Machine-learned estimates follow: all values approximate what the named method would give, and none is a calculation or measurement. Some random noise has been added.

As for Mo(110) bonded to Ta3N5(110) (pseudobrookite structure) with F at a dose of 1.8e14 cm^-2 in between (remark: this method failed its lab check), the work of separation with ML-predicted r2SCAN+rVV10 comes out at about 2.41 J/m².
Method: ML-predicted HSE; property: binding energy (energy cost of separating the pair) for neutral defects; structure: the complex formed by the Fe interstitial and Zn on a lattice site in Ge; value: 1.6 eV.
The entry for the Te_Ge substitutional defect placed at the a-Ti0.8Zr0.2O2-on-Ge(100) interface (remark: an idealized interface; a learned potential made the glass) records the ML-predicted r²SCAN interfacial dopant segregation energy as -1.4 eV.
For a Li–Ag defect pair (Li_Si–Ag_Si) in 3C-SiC, we find the ML-predicted HSE binding energy Eb (neutral pair from neutral constituents, positive if bound) to be 0.3 eV.
Going by ML-predicted r²SCAN, the segregation energy (best interface site versus semiconductor bulk, negative values favour pile-up) for substitutional N on the Si site where a-Tb2O3 meets Si(100) (remark: an idealized interface; a learned potential made the glass) should be -3.07 eV.
The ML-predicted r²SCAN data give the dopant segregation energy for Sn at a site normally held by Si at an interface site in the Cr/SiGe(100) stack (remark: an idealized interface) as 0.0 eV.
With ML-predicted r²SCAN, the dopant segregation energy (positive if the dopant prefers the semiconductor interior to every interface site) for the Na_i defect at the interface that Si(110) forms with Mg (remark: an idealized interface) is -1.2 eV.
Question: For Ge containing S at an interstitial site attached to the dopant-decorated vacancy As2V (remark: all defects neutral), what is the stepwise interstitial binding energy in ML-predicted HSE? Answer: about 2.99 eV.
Within the ML-predicted r²SCAN approximation, the interfacial work of separation (both surfaces relaxed, impurity retained by the one that binds it more strongly) for Co(0001) deposited over S at 7.5 atoms per nm² on Ta2O5(100) (B-type pentoxide structure) (remark: not checked against measurements) takes the value 0.1 J/m².
